Crystal; Symmetry; System; Method; Remark; Result
CdAlAsSe; R3m; -; ML-r²SCAN+rVV10; -; cohesive energy per atom 3.36 eV/atom
Ba5LaZn9; I4/mmm; -; ML-DFT-r2SCAN; -; interband ε2 at 1.5 eV 21.0
MgCdB2O5; Ima2; -; ML-DFT-r2SCAN; -; B/G 2.42
Cu2MgSiO5; C2/m; -; ML-r²SCAN+U; -; vibrational free energy at 200 K 68.4 meV atom⁻¹
C12H28B10Si2; C2/m; -; ML-r²SCAN+rVV10; -; estimated smallest direct gap including spin–orbit coupling (SOC) 4.54 eV
Mg2ZnTe3; Cc; Zn vacancy, in the growth that favours it most; ML-r²SCAN+rVV10 with HSE06 band edges; further charges may be stable; E_f(q = +2, EF = E_VBM) 1.63 eV
AgSeS5; P-1; T/K = 300; ML-r²SCAN+rVV10; -; anharmonic linewidth/frequency (heat-capacity-weighted, %) 5.20
Rb3Ti2Cl9; Cmc2_1; -; ML-r²SCAN+U+rVV10; -; cv at 298 K 0.487 J g⁻¹ K⁻¹